Estimates, from a fitted model

# ML-estimated volume per atom [Å^3]
CaCeSe3: 27.3
NaCaFeCl6: 25.4
Rb3Na3Nb8P5O35: 14.11
ZrTe6F6: 23.0
NRb4Ga(NRb3)F4: 24.6
ErMnH3NOF9: 11.81
Mn0.25Cr0.75: 12.05
CaCrTeO6: 12.41
Ho6RuBi2: 26.9
K2SiTe3: 36.9
HfBr3: 30.9
KCo2Se6: 22.7
CoCYbSn: 16.01
Nd2NiB4O10: 9.96
Ba3Ir4O11: 14.15
KNiBiF6: 14.50
RbAl(SO3)2: 14.54
CeAg4Ru: 18.96
Sm3Re2S9 [P-1]: 20.2
NaH6C3SeO6: 10.38
Tb7AlNi4Ge12: 18.75
CaP4Cu3O12 [Im-3, #204]: 12.27
BiPClF3: 20.5
SnH6As2O10: 10.66